{"compound": "Fd-3m La2Hf2O7(110) on Fm-3m NdN(100)", "method": "ML-r2SCAN+rVV10 with HSE06 band edges", "remark": "4f levels left out", "valence offset (film less substrate) [eV]": -2.86}
{"compound": "orthorhombic K2Se3(010)/orthorhombic CaTiO3(010) interface", "method": "ML-r2SCAN+rVV10 with HSE06 band edges", "valence offset (film less substrate) [eV]": 1.96}
{"compound": "Cmcm InBr(010) on Pm-3m SrTiO3(110), fit 4", "method": "ML-r2SCAN+rVV10 with HSE06 band edges", "valence offset (film less substrate) [eV]": 2.62}
{"compound": "hexagonal GaN(10-10)/orthorhombic Gd3NbO7(111) interface", "method": "ML-r2SCAN+rVV10 with HSE06 band edges", "remark": "4f levels left out", "valence offset (film less substrate) [eV]": 0.96}
{"compound": "tetragonal Ba2ZrO4(001)/cubic GeTe(100) interface", "method": "ML-r2SCAN+rVV10 with HSE06 band edges", "valence offset (film less substrate) [eV]": -2.86}
{"compound": "cubic Sc2O3(110)/tetragonal RbAlF4(001) interface", "method": "ML-r2SCAN+rVV10 with HSE06 band edges", "valence offset (film less substrate) [eV]": 2.77}
{"compound": "zinc-blende ZnTe(110)/tetragonal PbTiO3(100) interface", "method": "ML-r2SCAN+rVV10 with HSE06 band edges", "valence offset (film less substrate) [eV]": 1.37}
{"compound": "tetragonal Sr4As2O(001)/cubic BaTe(100) interface", "method": "ML-r2SCAN+rVV10 with HSE06 band edges", "valence offset (film less substrate) [eV]": 0.62}
{"compound": "tetragonal MnO2(101)/rhombohedral Sb2Te3(0001) interface", "method": "ML-r2SCAN+rVV10 with HSE06 band edges", "valence offset (film less substrate) [eV]": -1.60}
{"compound": "hexagonal MoS2(0001)/tetragonal CuAlSe2(101) interface, fit 2", "method": "ML-r2SCAN+rVV10 with HSE06 band edges", "valence offset (film less substrate) [eV]": -0.05}
{"compound": "C2/m AlNbO4(001) on R-3 Ba2BiSbO6(11-20)", "method": "ML-r2SCAN+rVV10 with HSE06 band edges", "valence offset (film less substrate) [eV]": -1.87}
{"compound": "rhombohedral KNdS2(10-14)/hexagonal WSe2(0001) interface", "method": "ML-r2SCAN+rVV10 with HSE06 band edges", "remark": "4f levels left out", "valence offset (film less substrate) [eV]": -0.39}
{"compound": "orthorhombic Mg2SiO4(101)/tetragonal SnO(001) interface", "method": "ML-r2SCAN+rVV10 with HSE06 band edges", "valence offset (film less substrate) [eV]": -2.54}
{"compound": "P-3m1 La2O3(0001) on R3m GeTe(11-20), fit 2", "method": "ML-r2SCAN+rVV10 with HSE06 band edges", "valence offset (film less substrate) [eV]": -2.73}
{"compound": "P-3m1 CaZn2P2(0001) on Imma Zn2SnO4(011) [spinel (111)], fit 2", "method": "ML-r2SCAN+rVV10 with HSE06 band edges", "valence offset (film less substrate) [eV]": 2.40}
{"compound": "monoclinic Bi2O3(010)/cubic AlP(110) interface", "method": "ML-r2SCAN+rVV10 with HSE06 band edges", "valence offset (film less substrate) [eV]": -0.71}